{"compound": "Be₈HfSi₇Sb₁₄P₂(100) surface", "space_group": "C2/c", "method": "ML-r2SCAN", "E_surf [J m⁻²]": 0.73}
{"compound": "Co₅Sr₂Ra₃I₅O₃₀", "space_group": "R3m", "method": "ML-r2SCAN", "mh* [m_e]": 14.5}
{"compound": "1L h-BN in contact with Pd(110)", "method": "ML-r²SCAN+rVV10", "unrelaxed W_sep [J m⁻²]": 0.74}
{"compound": "F in Ti at 800 K", "method": "ML-r2SCAN", "Gibbs energy of GB segregation [eV]": -0.15}
{"compound": "Zn₂Cu₂La₃P₄", "space_group": "P3̄m1", "method": "ML-r2SCAN", "incompressibility [GPa]": 92}
{"compound": "LuSF", "space_group": "P4/nmm", "system": "pair of F_S and S_F antisite defects, charge: 0", "method": "ML-r2SCAN", "energy cost of swapping two nearby atoms [eV]": 2.25}
{"compound": "Ca6AgAl", "space_group": "I4/mmm", "system": "(101) surface", "method": "ML-r²SCAN+rVV10", "vacuum work function [eV]": 2.86}
{"compound": "SrO-terminated cubic perovskite-structured SrTiO₃(001)/Ru(0001) interface", "method": "ML-r²SCAN+rVV10", "remark": "this method failed a lab check", "interfacial work of separation [J m⁻²]": 0.88}